Estimates, from a fitted model

Columns: ML-estimated heat conductivity [W/(m K)]; ML-estimated mean atomic volume [Å³]; ML-estimated enthalpy of formation ΔH_f [eV/atom]; ML-estimated bulk modulus [GPa]; ML-estimated melting point [K]
NaH3I3Br: 0.68 29.1 -0.54 10 350
In3PdCa: 29 23.0 -0.59 64 1049
CaBiSO: 6.7 21.3 -1.78 55 1315
CsHo(WO4)2: 2.3 14.15 -2.71 100 1598
Ba6Eu3SbPt3O16: 2.5 15.54 -2.58 120 1925
Dy0.01Yb0.99VO4: 4.3 12.91 -3.14 140 2068
Be3As2 (beryllium arsenide): 16 14.31 -0.28 80 1766
Al0.94In0.06As: 24 22.9 -0.56 73 1748
MnSiO4: 8 11.03 -2.41 80 1456
Cu3TaO1.22Te2.78: 2.0 22.0 -0.66 39 1222
SnScO: 20 17.69 -2.27 80 1597
Cr2Zn12Na3P13: 2.1 18.40 -0.41 65 1297
SnIn2O (space group I-42d): 1.9 22.5 -0.69 63 723
Zr2Zn3S7 (space group P4_2/mnm): 1.5 21.1 -1.35 58 1408
PdCs2F4: 1.1 23.3 -2.43 22 905
Au4EuP3: 9 19.48 -0.43 80 1117